formula  symmetry  theory  remark  result
amorphous Sb41Ge10Te49  -  an ML model of a learned potential  -  mass density (ρ) 5.9 g/cm3
amorphous silicon phosphorus aluminum oxide (P/(Si+P+Al) = 0.18, Al/(Si+P+Al) = 0.1)  -  ML-r2SCAN+rVV10  a learned potential made the glass  mass density (ρ) 2.3 g/cm3
junction between AlGaSb (Al fraction 0.3125) and Zn0.4375Cd0.5625S0.5Te0.5, pseudomorphic on GaSb(110)  -  ML-HSE06 with spin–orbit coupling  this method failed a lab check  valence band offset (Al0.3125Ga0.6875Sb relative to Zn0.4375Cd0.5625S0.5Te0.5) 1.0 eV
Mg20Mn3Zn2Se25  P43  ML-GW (G0W0@r2SCAN)  -  estimated bandgap 3.3 eV